# Properties predicted by machine learning (not simulated directly)

| Formula | Symmetry | Method | Reflectivity (450 nm) [%] |
|---|---|---|---|
| LaYZnAl | No. 216 | ML-DFT (r2SCAN) | 58.4 |
| CuTi4Ag | P4/mmm | ML-DFT (r2SCAN) | 58.3 |
| Ba4Y7Hf7Sn5Ge9 | C2 | ML-DFT (r2SCAN) | 43.2 |
| Ni2Ir3CuGa4 | No. 115 | ML-DFT (r2SCAN) | 50.5 |
| Hf8Ga8Co7Ni8Sn | No. 107 | ML-DFT (r2SCAN) | 47.8 |
| Hf8Ru3Ag | No. 123 | ML-DFT (r2SCAN) | 51.3 |
| Mg2AuZn3 | No. 194 | ML-DFT (r2SCAN) | 74.3 |
| Ba2Zn17 | R-3m | ML-DFT (r2SCAN) | 73.5 |
| Hf6Al2Zn6In | No. 38 | ML-DFT (r2SCAN) | 48.3 |
| Sc2ZnSi | No. 11 | ML-DFT (r2SCAN) | 40.5 |
| Au3NbRh8 | No. 160 | ML-DFT (r2SCAN) | 66.9 |
| Mn10Cu3Mo3 | No. 82 | ML-DFT (r2SCAN) | 57.4 |
| Y2Cu3As4 | No. 107 | ML-r2SCAN+rVV10 | 47.3 |
| In2ZnNi3 | No. 166 | ML-DFT (r2SCAN) | 44.0 |
| Pt2CuTa | No. 139 | ML-DFT (r2SCAN) | 52.6 |
| V4Ge2BN | No. 164 | ML-DFT (r2SCAN) | 46.7 |
| Nb2Ir2PdRh3 | P-6 | ML-DFT (r2SCAN) | 64.1 |
| Hf4AlC2Te | No. 187 | ML-DFT (r2SCAN) | 39.3 |
| CaRu2Sn2B | Pca21 | ML-DFT (r2SCAN) | 42.9 |
| Sc4Fe2PtSn | No. 166 | ML-DFT (r2SCAN) | 44.1 |
| Ba2Al2Ge3 | No. 12 | ML-DFT (r2SCAN) | 43.4 |
| Ti3NbIn2 | No. 164 | ML-DFT (r2SCAN) | 51.6 |
| La4CO2Al | P2/m | ML-DFT (r2SCAN) | 34.3 |
| CaNi12Mo2Pt12 | No. 26 | ML-DFT (r2SCAN) | 64.0 |